cubic Fe (111) surface in Fm3̄m, cubic by ML-r²SCAN => ΔE_ads(H₂O) at the r²SCAN level -0.6 eV
orthorhombic BaCa₃O₁₂Sr₆Zn₂ (100) surface in Cmcm, orthorhombic, from the bulk band edges by ML-r²SCAN => ionization potential 3.8 eV